{"compound": "Hf0.61Ta0.28Ba0.11O2.03 glass", "method": "ML-r2SCAN+rVV10", "remark": "a learned potential made the glass", "Young's modulus [GPa]": 114}
{"compound": "glassy Ta0.86Pb0.07Sb0.07", "method": "ML-r2SCAN+rVV10", "remark": "a learned potential made the glass", "Young's modulus [GPa]": 126}
{"compound": "Se0.6Ge0.22In0.18 glass", "method": "ML-r2SCAN+rVV10", "remark": "a learned potential made the glass", "Young's modulus [GPa]": 26.5}
{"compound": "C0.84Ge0.16 glass (3.146 g/cc)", "method": "ML-r2SCAN+rVV10", "remark": "a learned potential made the glass", "Young's modulus [GPa]": 501}
{"compound": "amorphous In66Hf27W7 oxide", "method": "ML-r2SCAN+rVV10", "remark": "a learned potential made the glass", "Young's modulus [GPa]": 110}
{"compound": "Te0.39W0.35Ga0.23Si0.03O2.23 glass", "method": "ML-r2SCAN+rVV10", "remark": "a learned potential made the glass", "Young's modulus [GPa]": 44.1}
{"compound": "In0.61Mg0.24Si0.11Al0.04O1.44 glass", "method": "ML-r2SCAN+rVV10", "remark": "a learned potential made the glass", "Young's modulus [GPa]": 109}
{"compound": "Ge0.55Si0.24Sn0.21Ox glass", "method": "ML-r2SCAN+rVV10", "remark": "a learned potential made the glass", "Young's modulus [GPa]": 58}
{"compound": "amorphous Ge8Se52S40", "method": "ML-r2SCAN+rVV10", "remark": "a learned potential made the glass", "Young's modulus [GPa]": 10.8}
{"compound": "aluminum niobium zirconium oxynitride glass (Al0.8Nb0.11Zr0.09O1.064N0.394)", "method": "ML-r2SCAN+rVV10", "remark": "a learned potential made the glass", "Young's modulus [GPa]": 168}
{"compound": "glassy Ni0.74Ta0.15Si0.11", "method": "ML-r²SCAN", "remark": "a learned potential made the glass; the modulus is about 15% above a fully relaxed glass's", "Young's modulus [GPa]": 142}
{"compound": "Si0.6B0.24Te0.16O1.88 glass", "method": "ML-r2SCAN+rVV10", "remark": "a learned potential made the glass", "Young's modulus [GPa]": 48.0}